Learned estimates of DFT results for materials that may not exist (not first-principles results)

We ran ML-DFT-r2SCAN on the Al-In-Ni-Ir compound Al5In2Ni4Ir5 (I4/mmm) and found that its −Re(ε)/Im(ε) at a wavelength of 633 nm is 0.19.
When the strontium lutetium osmium oxide Sr2LuOsO6 (P2_1/c) is calculated with ML-DFT-r2SCAN, the conduction-band effective mass along c is 0.97 m₀.
We ran ML-DFT-r2SCAN on the Ta-Mn-Co compound Ta5Mn4Co (P4/mmm) and found that its ρ × λ (best axis) is 17.4 ×10⁻¹⁶ Ω m².
We ran ML-DFT-r2SCAN on the lithium iron fluoride Li2Fe2F7 (Fd-3m) and found that its T_lum (film thickness 10 nm) is 97 %.